Neural-network predictions for real and hypothetical materials (not first-principles results).

* a-TiO2-GeO2 (48 mol% GeO2, balance TiO2): ML-r2SCAN with HSE06's shift (remark: a learned potential made the glass; this method failed a lab check) predicted Tauc gap 4.40 eV
* a-Ta2O5-Al2O3-La2O3-SiO2 (30.8 mol% Al2O3, 13.1 mol% La2O3 and 13.1 mol% SiO2, balance Ta2O5): ML-r2SCAN with HSE06's shift (remark: a learned potential made the glass; this method failed a lab check) predicted Tauc gap 5.01 eV
* a-Zr0.87Ba0.13O0.75N0.75: ML-r2SCAN with HSE06's shift (remark: a learned potential made the glass; this method failed a lab check) predicted Tauc gap 2.98 eV
* a-Al0.84Sc0.16O1.5: ML-r2SCAN with HSE06's shift (remark: a learned potential made the glass; this method failed a lab check) predicted Tauc gap 5.96 eV
* amorphous Hf78Ga22 oxynitride with 46% N: ML-r2SCAN with HSE06's shift (remark: a learned potential made the glass; this method failed a lab check) predicted Tauc gap 3.32 eV
* amorphous Sc oxynitride with 22% N: ML-r2SCAN with HSE06's shift (remark: a learned potential made the glass; this method failed a lab check) predicted Tauc gap 3.76 eV
* a-La2O3-TiO2-SiO2-Ta2O5 (31 mol% La2O3, 25.4 mol% SiO2 and 9.9 mol% Ta2O5, balance TiO2): ML-r2SCAN with HSE06's shift (remark: a learned potential made the glass; this method failed a lab check) predicted Tauc gap 4.65 eV
* a-Hf0.96Te0.04O2: ML-r2SCAN with HSE06's shift (remark: a learned potential made the glass; this method failed a lab check) predicted Tauc gap 4.99 eV
* a-Hf0.74Ti0.26O1.29N0.48: ML-r2SCAN with HSE06's shift (remark: a learned potential made the glass; this method failed a lab check) predicted Tauc gap 3.37 eV
* amorphous Sr46Si28Al26 oxide: ML-r2SCAN with HSE06's shift (remark: a learned potential made the glass; this method failed a lab check) predicted Tauc gap 5.56 eV
* Ba63Ga23Sb14 amorphous alloy: ML-r2SCAN with HSE06's shift (remark: a learned potential made the glass; this method failed a lab check) predicted Tauc gap 1.67 eV
* amorphous Si54Co26Ca20 oxynitride with 47% N: ML-r2SCAN with HSE06's shift (remark: a learned potential made the glass; this method failed a lab check) predicted Tauc gap 3.79 eV
* amorphous Ge29As15Te56: ML-r2SCAN with HSE06's shift (remark: a learned potential made the glass; this method failed a lab check) predicted Tauc gap 0.57 eV
* amorphous Ta90La10 oxide: ML-r2SCAN with HSE06's shift (remark: a learned potential made the glass; this method failed a lab check) predicted Tauc gap 4.70 eV
* amorphous La59Al41 oxynitride with 47% N: ML-r2SCAN with HSE06's shift (remark: a learned potential made the glass; this method failed a lab check) predicted Tauc gap 3.20 eV
* amorphous Ta2O5-doped GeO2 (8.7 mol% Ta2O5): ML-r2SCAN with HSE06's shift (remark: a learned potential made the glass; this method failed a lab check) predicted Tauc gap 5.07 eV
* a-S58As24Sb18: ML-r2SCAN with HSE06's shift (remark: a learned potential made the glass; this method failed a lab check) predicted Tauc gap 1.89 eV
* amorphous Si43Al36Hf21 oxide: ML-r2SCAN with HSE06's shift (remark: a learned potential made the glass; this method failed a lab check) predicted Tauc gap 6.14 eV
* amorphous Sn89Ga6W5 oxide: ML-r2SCAN with HSE06's shift (remark: a learned potential made the glass; this method failed a lab check) predicted Tauc gap 2.53 eV
* amorphous Al47B34Si19 oxynitride with 44% N: ML-r2SCAN with HSE06's shift (remark: a learned potential made the glass; this method failed a lab check) predicted Tauc gap 5.06 eV
* amorphous Si86Ca14 oxynitride with 5% N: ML-r2SCAN with HSE06's shift (remark: a learned potential made the glass; this method failed a lab check) predicted Tauc gap 6.54 eV
* a-S53Ga27Te20: ML-r2SCAN with HSE06's shift (remark: a learned potential made the glass; this method failed a lab check) predicted Tauc gap 1.05 eV
* amorphous Sb35Te40S25: ML-r2SCAN with HSE06's shift (remark: a learned potential made the glass; this method failed a lab check) predicted Tauc gap 0.85 eV
* amorphous Sb37La32Zn22Hf9 oxide: ML-r2SCAN with HSE06's shift (remark: a learned potential made the glass; this method failed a lab check) predicted Tauc gap 3.83 eV